All results below come from a machine-learned surrogate that estimates what the named method would give; none is a calculation or measurement. Some random noise has been added.

If you need the interface segregation energy for Se at a site normally held by Si at the buried interface of Er5Si3 (Mn5Si3 type)-covered Si(001) (remark: an idealized interface), surrogate r2SCAN gives -2.22 eV.
Applied to S at an interstitial site sitting between the Y film and the Ge(111) surface (remark: an idealized interface), surrogate r2SCAN gives the dopant segregation energy (best interface site relative to the semiconductor interior, negative if the interface is preferred) as -4.69 eV.
In surrogate r2SCAN, the dopant segregation energy associated with the Cl interstitial where Mg (hcp) meets Si(111) (remark: an idealized interface) is -5.29 eV.
Density functional theory with surrogate r2SCAN puts the dopant segregation energy (best interface site relative to the semiconductor interior, negative if the interface is preferred) for the LaIr2/Si(110) interface with the B interstitial (remark: an idealized interface) at about -4.0 eV.
For a single S atom replacing Si at the interface of SiGe(001) with an overlayer of amorphous SrO (remark: an idealized interface; a learned potential made the glass), the surrogate r2SCAN interfacial dopant segregation energy is -1.21 eV.
Property: bulk-to-interface segregation energy; system: an interface between Ru and Ge(110) containing the F interstitial (remark: an idealized interface); surrogate r2SCAN value: -1.3 eV.
